Read every value below as a machine-learned estimate of what the stated method would give, not as a calculation or measurement. Some random noise has been added.

With exchange and correlation described by ML-HSE06 hybrid DFT, the association energy for neutral pair from neutral constituents (positive = bound) for a pair made of a tantalum interstitial and a titanium interstitial in alpha-GaN is 1.5 eV.
Estimated interstitial detachment energy (cost of moving the added interstitial far from the cluster, all species neutral) for interstitial W added to the Bi4V complex in silicon (ML-HSE06 hybrid DFT): 0.59 eV.
We report the ML-HSE06 hybrid DFT total binding energy for the vacancy-centred CTe2V cluster in Si-I (remark: all defects neutral) as 6.59 eV.
If you need the complex binding energy for neutral pair from neutral constituents (positive if bound) for a complex of a Bi substitutional on Sb and F at an interstitial site in gallium antimonide, ML-HSE06 hybrid DFT gives 0.6 eV.
The short answer is that the ML-HSE06 hybrid DFT binding energy (positive if they attract) (between neutral defects) for rhenium replacing indium next to molybdenum replacing indium (ReIn–MoIn) in cubic diindium trioxide is about -0.7 eV.
What does ML-HSE06 hybrid DFT give for the interstitial detachment energy (cost of moving the added interstitial far from the cluster, all species neutral) of a vacant site bordered by two Se in substitutional positions in Si after capturing interstitial Au? about 3.6 eV.
What does ML-HSE06 hybrid DFT give for the pair binding energy (neutral pair from neutral constituents, > 0 is attractive) of the complex formed by a P substitutional and interstitial Cr in Si-I? 0.14 eV.
As for osmium (0001) on corundum-structured alumina (0001) with N at a dose of 6.4e14 cm^-2 trapped beneath the film (remark: this method failed a lab check: a work of adhesion's change between two substrates), the film-substrate work of separation (including relaxation, with the impurity remaining on the surface where it is more stable) with ML-r²SCAN+rVV10 comes out at about 1.3 J/m².
System: Pt-terminated PtCoO2 (0001) coated with nickel (111), with 2.1 atoms of S per square nanometre at the boundary (remark: this method has passed no lab check, and failed one on pairs that react); functional: ML-r²SCAN+rVV10; work of separation: 4.29 J/m².
Applied to a complex of a P substitutional on N and a Cr substitutional on Al in wurtzite AlN, ML-HSE06 hybrid DFT gives the binding energy (positive if they attract) (between neutral defects) as 1.87 eV.
The table lists the ML-r²SCAN+rVV10 work of separation (relaxed, with the impurity staying on whichever surface gives the lower energy) for palladium (111) deposited over S at 0.47 monolayer coverage on barium oxide (001) (remark: this method failed a lab check: a work of adhesion's change between two substrates) as 0.9 J/m².
The entry for lanthanum scandate (100) coated with nickel monoaluminide (110), with 8.7e14 Ti atoms per square centimetre at the boundary (remark: this method failed a lab check: a work of adhesion's change between two substrates) records the ML-r²SCAN+rVV10 interfacial work of separation (both surfaces relaxed, impurity retained by the one that binds it more strongly) as 2.0 J/m².
For magnesium (0001) on dititanium nitride (111) with 2.3 H atoms per square nanometre trapped beneath the film (remark: this method has passed no lab check, and failed one on pairs that react), the work of separation after relaxation expected from ML-r²SCAN+rVV10 is 1.7 J/m².
For the binding energy (positive if they attract) (between neutral defects) of an Au-on-Hf substitution neighboring W in an interstitial position in monoclinic hafnia (P21/c, No. 14), ML-HSE06 hybrid DFT yields 7.58 eV.
The ML-HSE06 hybrid DFT value of the interstitial trapping energy (energy before capture minus energy after, neutral charge states throughout) for the N2V cluster in diamond-cubic Ge with the Cr_i defect attached is 3.27 eV.
Within ML-r2SCAN meta-GGA, the interfacial work of separation (both surfaces relaxed, impurity retained by the one that binds it more strongly) for an interface holding 3.7 atoms/nm² of Cl between indium (101) and C54-structured titanium disilicide (010) (remark: not checked against measurements) comes to about 0.4 J/m².
Next is Si on As's site next to interstitial Pt in zinc-blende GaAs (F-43m), where ML-HSE06 hybrid DFT puts the binding energy (neutral defects, isolated defects minus complex) at 1.43 eV.
